Machine-learning estimates, not calculations

surrogate HSE06 hybrid DFT predicts that Li on Hf's site next to Sn on Hf's site in monoclinic HfO2 in P21/c (remark: shallow levels aren't counted) has a (−5/−3) defect level above the top of the valence band of 5.04 eV.